Rough figures, taken from calculations and perturbed at random

approximate r2SCAN predicts that Sb on interstitial sites [+3] in rutile GeO2 has a diffusion barrier (in all three dimensions) of 2.65 eV.
approximate HSE06 predicts that substitutional Mg on the In site adjacent to Hf occupying one In site in bixbyite In2O3 has a ε(+1/0) measured down from the conduction band edge of 1.72 eV.
approximate HSE06 gives Te substituting Si and migrating via a Si vacancy carrying total charge 0 in Si in Fd-3m (diamond-cubic, unpaired electrons: 2) (remark: If the spin changes on the way, to 0 unpaired electrons, the barrier in r2SCAN could be as low as 1.95 eV; If the spin changes on the way, to 0 unpaired electrons, the barrier in HSE06 could be as low as 1.97 eV) a long-range migration barrier (in all three dimensions) of 1.66 eV.
approximate HSE06 predicts that Ge atom at an interstitial site, q = +2 in SnO (tetragonal) has a kinetic barrier to long-range diffusion (within the (0 0 1) plane) of 0.97 eV.